Estimates from a network trained on simulations for real and hypothetical materials (not first-principles results):

With ML-DFT-r2SCAN, we obtain for a-Ni0.57Ca0.4B0.03 (remark: a learned potential made the glass; the modulus is about 15% above a fully relaxed glass's) a Young's modulus of 43.5 GPa.
With ML-r²SCAN with HSE06 band edges, we obtain for interstitial Pt in YPdSb (F-43m) (in the growth that favours it most) (remark: further charges may be stable) a formation energy with Fermi level in mid gap of 1.56 eV.
Calculations on a v_Na center in Na3NbO4 (I-43m) (Δμ at the growth limit of lowest defect ΔH_f) with ML-r²SCAN with HSE06 band edges (remark: further charges may be stable) yield a formation energy with Fermi level in mid gap of 0.31 eV.
Calculations on La2Tb3Sc4Ti3O18 (R3m) with ML-r²SCAN+U and HSE06 yield an electronic permittivity of 4.59.